According to ML-r2SCAN meta-GGA, the (10-11) surface plane of Sr3CaMg8As8 (strontium calcium magnesium arsenide) (P-3m1, trigonal) has an ionization energy of 3.9 eV.

According to ML-r2SCAN+rVV10, amorphous Si33.8Y6O27.7N32.5 (remark: a learned potential made the glass) has a Young's modulus of 155 GPa.